# Machine-learning estimates for known or invented materials (not simulated directly)

At the ML-r2SCAN+rVV10 level, the (10-1) face of S6Se2Ta4Ti (space group Cm, No. 8) shows a work function Φ of 4.78 eV.
At the ML-PBEsol level, the (211) surface of Ti13Hf2 (space group P42/mnm) shows a work function Φ of 3.73 eV.
At the ML-r2SCAN level, the (100) surface of GeTeSe (space group P2/m) shows a work function Φ of 5.01 eV.
At the ML-r2SCAN level, the (010) face of Mo2Nb2Zr (space group Cmcm, No. 63) shows a work function Φ of 4.41 eV.
At the ML-r2SCAN level, the (31-2) face of OsSi (space group C2/m, No. 12) shows a work function Φ of 5.02 eV.
At the ML-r2SCAN level, the (113) face of Al2CrNi9 (space group P4/mmm, No. 123) shows a work function Φ of 4.88 eV.
According to ML-r2SCAN, the (20-23) surface of FeWN2 (space group P-6m2) has a work function Φ of 4.22 eV.
According to ML-r2SCAN, the (102) face of CuPdSr (space group Pnma, No. 62) has a work function Φ of 2.71 eV.